Al5Sb3Se3(101) surface (Pnma) by ML-r²SCAN+rVV10 => surface energy 0.6 J/m²
Zn3AuRh2Y3(11-21) surface (P-62m) by ML-r²SCAN => surface energy 1.2 J/m²
AgHgSe2O8(010) surface (P-1) by ML-r²SCAN => surface energy 0.2 J/m²
WOsGaNa2O8(1-11) surface (P-1) by ML-r²SCAN => surface energy 0.9 J/m²
NaPbF3 (Ima2), (051) surface by ML-r²SCAN+rVV10 => surface energy 0.5 J/m²
SnGa2Cu(110) surface (Fm-3m) by ML-r²SCAN => surface energy 0.4 J/m²
Nb3CrSe8(10-10) surface (P-3m1) by ML-r²SCAN+rVV10 => surface energy 0.7 J/m²
TiSe5(0001) surface (P-3m1) by ML-r²SCAN+rVV10 => surface energy 0.2 J/m²
MgHg4Te5(0001) surface (R3m) by ML-r²SCAN => surface energy 0.1 J/m²
calcium difluoride(101) surface (Pnma) by ML-r²SCAN => surface energy 0.7 J/m²
alpha-VBiPb2O6(10-1) surface by ML-r²SCAN+rVV10 => surface energy 0.5 J/m²
Tl2Sr2O5(130) surface (Cmcm) by ML-r²SCAN+rVV10 => surface energy 0.9 J/m²